Compound & Theory & Remark & Result \\
\hline
GaAs0.0625Sb0.9375/Al0.75Ga0.25Sb on In0.5Al0.5As0.5625P0.4375(001) & ML-HSE06 with spin–orbit coupling & this method failed a lab check & barrier height for electrons going from GaAs$_{0.0625}$Sb$_{0.9375}$ to Al$_{0.75}$Ga$_{0.25}$Sb -0.1 eV \\
junction between In$_{0.25}$Al$_{0.75}$P$_{0.875}$Sb$_{0.125}$ and Si$_{0.5}$Ge$_{0.5}$, strained to GaAs (110) & ML-HSE06 with spin–orbit coupling & this method failed a lab check & barrier height for electrons going from In$_{0.25}$Al$_{0.75}$P$_{0.875}$Sb$_{0.125}$ to Si$_{0.5}$Ge$_{0.5}$ -0.1 eV \\
junction between InAs$_{0.0625}$P$_{0.9375}$ and AlAs$_{0.4375}$Sb$_{0.5625}$, strained to In$_{0.375}$Ga$_{0.625}$As (001) & ML-HSE06 with spin–orbit coupling & this method failed a lab check & barrier height for electrons going from InAs$_{0.0625}$P$_{0.9375}$ to AlAs$_{0.4375}$Sb$_{0.5625}$ 0.6 eV \\
junction between GaP$_{0.6875}$Sb$_{0.3125}$ and InAs, strained to GaAs (001) & ML-HSE06 with spin–orbit coupling & this method failed a lab check & barrier height for electrons going from GaP$_{0.6875}$Sb$_{0.3125}$ to InAs -0.9 eV \\
junction between Al$_{0.0625}$Ga$_{0.9375}$As$_{0.3125}$P$_{0.6875}$ and InAs, strained to Al$_{0.9375}$Ga$_{0.0625}$As (001) & ML-HSE06 with spin–orbit coupling & this method failed a lab check & barrier height for electrons going from Al$_{0.0625}$Ga$_{0.9375}$As$_{0.3125}$P$_{0.6875}$ to InAs -0.8 eV \\
junction between CdSe and ZnSe$_{0.5}$Te$_{0.5}$, strained to Zn$_{0.125}$Cd$_{0.875}$Se (001) & ML-HSE06 with spin–orbit coupling & this method failed a lab check & barrier height for electrons going from CdSe to ZnSe$_{0.5}$Te$_{0.5}$ 0.9 eV \\
junction between GaAs$_{0.3125}$Sb$_{0.6875}$ and Al$_{0.0625}$Ga$_{0.9375}$As$_{0.75}$P$_{0.25}$, strained to ZnSe$_{0.8125}$Te$_{0.1875}$ (001) & ML-HSE06 with spin–orbit coupling & this method failed a lab check & barrier height for electrons going from GaAs$_{0.3125}$Sb$_{0.6875}$ to Al$_{0.0625}$Ga$_{0.9375}$As$_{0.75}$P$_{0.25}$ -0.1 eV \\
junction between GaAs$_{0.875}$P$_{0.125}$ and In$_{0.3125}$Al$_{0.3125}$Ga$_{0.375}$As$_{0.125}$P$_{0.875}$, strained to InP (001) & ML-HSE06 with spin–orbit coupling & this method failed a lab check & barrier height for electrons going from GaAs$_{0.875}$P$_{0.125}$ to In$_{0.3125}$Al$_{0.3125}$Ga$_{0.375}$As$_{0.125}$P$_{0.875}$ 0.4 eV \\
junction between In$_{0.4375}$Al$_{0.3125}$Ga$_{0.25}$As and InP, strained to InSb (001) & ML-HSE06 with spin–orbit coupling & this method failed a lab check & barrier height for electrons going from In$_{0.4375}$Al$_{0.3125}$Ga$_{0.25}$As to InP 0.1 eV \\
junction between In$_{0.75}$Al$_{0.25}$P and Al$_{0.0625}$Ga$_{0.9375}$As, strained to In$_{0.4375}$Al$_{0.5625}$As$_{0.75}$P$_{0.25}$ (110) & ML-HSE06 with spin–orbit coupling & this method failed a lab check & barrier height for electrons going from In$_{0.75}$Al$_{0.25}$P to Al$_{0.0625}$Ga$_{0.9375}$As -0.4 eV \\
GaAs0.1875Sb0.8125/In0.125Al0.875Sb on GaSb(001) & ML-HSE06 with spin–orbit coupling & this method failed a lab check & barrier height for electrons going from GaAs$_{0.1875}$Sb$_{0.8125}$ to In$_{0.125}$Al$_{0.875}$Sb 0.7 eV \\
junction between Zn$_{0.375}$Mg$_{0.625}$S and AlP$_{0.8125}$Sb$_{0.1875}$, strained to InP (001) & ML-HSE06 with spin–orbit coupling & this method failed a lab check & barrier height for electrons going from Zn$_{0.375}$Mg$_{0.625}$S to AlP$_{0.8125}$Sb$_{0.1875}$ -0.5 eV \\